A fitted model's guesses for known or invented materials (not calculations)

## trigonal Cs<sub>4</sub>O<sub>7</sub>V<sub>2</sub>(10-10) slab (space group P-3m1)
ML-DFT-r2SCAN results
estimated band gap at the surface: 3.66 eV

## orthorhombic FeS<sub>4</sub>Sc<sub>2</sub>(102) slab (space group Pnma)
ML-DFT-r2SCAN results
estimated band gap at the surface: 0.39 eV